These calculated values have been blurred a little, so none is exact

1. GeO2 in P42/mnm, W_Ge + V_Ge complex, q = -2, rutile: approximate r2SCAN migration energy (along [0 0 1]) 4.29 eV